Approximate values: calculated results with some random noise added.

Using approximate HSE06 + SOC, we find that the E_seg relative to the bulk for Sn for Si in plane 2 (site 1, with 4 Si as neighbours) at a contact of amorphous Mo0.33Si0.67 on Si, sample 3 is about -0.1 eV.
The value we adopt for the approximate HSE06 + SOC valence-band edge of GaAs above that of GaAs0.8125Sb0.1875 of the GaAs–GaAsSb (Sb fraction 0.1875) heterointerface on GaAs(110) is about -0.6 eV.
In approximate hybrid DFT (HSE06), the E_bind for Ta(Hf)⁰ + H(i)⁻¹ → (Ta(Hf)-H(i))⁻¹ (> 0 is attractive) associated with Ta on Hf's site next to interstitial H in HfO2 (Pca21) is 0.11 eV.
Within the approximate hybrid DFT (HSE06) approximation, the E_bind for neutral defects (> 0 is attractive) for Sn on Ga's site next to Te on As's site in zinc-blende GaAs (F-43m) takes the value about -0.01 eV.
The table lists the approximate r2SCAN with HSE06 band edges barrier height ΦBn for a Ru2B3/Si(111) stack (remark: this method failed its lab check) as about 0.80 eV.
The barrier height ΦBn that approximate r2SCAN with HSE06 band edges assigns to a ScNi/InAlAs2(110) stack (remark: this method failed its lab check) is about -0.1 eV.
Entry for a (11-23) ruthenium grain boundary (form 2) with both the spacious and the compressed lattice site vacant: approximate DFT (r2SCAN) segregation energy per defect = -2.02 eV.
The approximate DFT (r2SCAN) functional places the upper bound on the migration barrier in the (0 1 0) plane for interstitial gold diffusion in polar orthorhombic HfO2 (Pca21, charge state -1) (remark: In r2SCAN a form with the displaced host atom further from the guest, or the host further rearranged, lies up to 0.1 eV below the lowest compact form) at about 1.3 eV.
The approximate hybrid DFT (HSE06) prediction for the E_bind for neutral defects (> 0 is attractive) of C on Si's site next to F on C's site in 4H-SiC (P63mc) is about 2.1 eV.
Question: For a phosphorus-on-silicon substitution next to an oxygen monovacancy in zircon (ZrSiO4), what is the metastable (-1/-2) defect level above the top of the valence band in approximate hybrid DFT (HSE06)? Answer: 5.4 eV.
Next is Sn in place of Ge or Si at the interface of Si0.75Ge0.25 on Si(001) (1.69×10¹⁴ per cm²) (remark: the alloy is an ordered stand-in), where approximate hybrid DFT (HSE06) puts the impurity segregation energy (interface minus bulk Si0.75Ge0.25) at 0.00 eV.
This section concerns a ZrPt3/CdSe(0001) stack (remark: this method failed its lab check), whose barrier height ΦBp in approximate r2SCAN with HSE06 band edges is about 1.6 eV.
We consider a LaAlO3(110) [Pm-3m]/InNbO4(110) [P2/c] heterostructure, for which the approximate r2SCAN+rVV10 with HSE06 band edges valence-band edge of LaAlO3 above that of InNbO4 is -0.36 eV.
The approximate HSE06 + SOC value of the valence-band edge of GaSb above that of GaAs0.25Sb0.75 for the GaSb–GaAsSb (Sb fraction 0.75) heterointerface on GaSb(001) is 0.2 eV.
The approximate DFT (r2SCAN) number for the E_seg at the most stable site of platinum containing dissolved antimony at 900 kelvin is -0.77 eV.
For a system consisting of single-layer WSe2 contacted by Au(111), the approximate r2SCAN+rVV10 Wad (unrelaxed) is 0.37 J/m².
In the approximate DFT (r2SCAN) description of Mg on Zr's site next to N on O's site in monoclinic ZrO2 (P21/c), the (+3/+2) defect level above the top of the valence band is about 0.5 eV.
